Surrogate-model predictions

Pm-3m NdCd(100) on top of Pbam Bi$_2$Al$_4$O$_9$(010) | ML-predicted r2SCAN+rVV10 (remark: this method failed a lab check: work of separation) | work of separation: 2.51 J/m²
Im-3m Na(110) on top of Pmmn RuB$_2$(110) | ML-predicted r2SCAN+rVV10 | work of separation: 1.98 J/m²
Fd-3m MgCu$_2$(100) on top of I4/mcm Mo$_2$B(001) | ML-predicted r2SCAN+rVV10 | work of separation: 3.32 J/m²
P-6m2 MoP(10-10) on R-3m NaInSe2(10-11) | ML-predicted r2SCAN+rVV10 (remark: this method failed a lab check: work of separation) | work of separation: 0.52 J/m²
R-3m B6O(0001) on P42/mnm MgF2(101) | ML-predicted r2SCAN+rVV10 | work of separation: 1.17 J/m²
Pm-3m TmTl(111) on P4/mmm CuAu(101) | ML-predicted r2SCAN+rVV10 | work of separation: 2.43 J/m²
Pnma Sb2Se3(100) on P4/nmm ThOS(001) | ML-predicted r2SCAN+rVV10 | work of separation: 0.39 J/m²
Fm-3m Yb(100) on Fm-3m La(100) | ML-predicted r2SCAN+rVV10 | work of separation: 1.61 J/m²